Estimated by a model fitted to DFT

Within ML-estimated HSE06, Lu on Hf's site next to interstitial Hf in polar orthorhombic HfO2 (remark: shallow levels aren't counted) is found to have a transition level below conduction band (-3/-4) of 0.13 eV.